ML-r2SCAN gives the a-SiO2/a-HfO2 heterostructure with a ternary oxide interlayer of 75 cation% Mo and 25 cation% Be (remark: a learned potential made the glass; this method failed a lab check; the HfO2 is largely crystalline) a threshold shift of -0.121 V.
ML-r2SCAN predicts that the (110) surface of NaAlO2 (sodium aluminum dioxide) (P4_12_12, no. 92) has a surface energy of 1.36 J/m².
ML-r2SCAN+D3 gives amorphous Ga–Ge–Sb–Se (6 at.% Ga, 8 at.% Ge, 4 at.% Sb and 82 at.% Se) (remark: a learned potential made the glass) a predicted gap without tail states of 1.46 eV.
ML-r2SCAN with HSE06 band edges gives CdSe(0001) contacted by W5Si3 (remark: this method failed a lab check) an electron barrier of -0.29 eV.
ML-r2SCAN gives Al4Ni5Mg (P4/mmm, no. 123) a bulk modulus of 153 GPa.
ML-RPBE predicts that the BiMn2S(010) surface (Pmma, no. 51) has an adsorption energy of CO by RPBE of -0.47 eV.
ML-HSE06 predicts that the (101) surface of Ba5Sn2O9 (I4/mmm) (from the bulk band edges) has an ionization potential of 4.83 eV.
ML-r2SCAN with HSE06 band edges predicts that tin-site antimony in Sn3O3N2 (Cm, no. 8) (remark: further charges may be stable) has a transition level above valence band (+1/0) of 1.98 eV.
ML-r2SCAN predicts that the Mn3OCsCl5(11-1) surface (C2/c, no. 15) has an ionization potential of 5.24 eV.
ML-HSE06+SOC predicts that In0.3125Ga0.6875As0.3125Sb0.6875/InxGa1−xAs (x = 0.75), (001) orientation, at the in-plane lattice constant of InAs0.5625P0.4375 (remark: this method failed a lab check) has an electron barrier from the first layer into the second of -0.52 eV.
ML-HSE06 predicts that phosphorus-site tin in P2Se3 (diphosphorus triselenide) (P2_1/c, no. 14) (remark: further charges may be stable) has a transition level above valence band (0/-1) of 0.87 eV.
ML-r2SCAN+rVV10 with HSE06 band edges gives Im-3m Na(110) on Cmc21 Mg2PN3(100) (remark: this method failed a lab check) an electron barrier of 2.87 eV.